Ir3Te4S2 (C2/m, No. 12) by ML-DFT-r2SCAN → predicted band gap 0.00 eV
Cs3UMnAlCl12 (Pm, No. 6) by ML-r²SCAN+U+rVV10 → predicted band gap 1.62 eV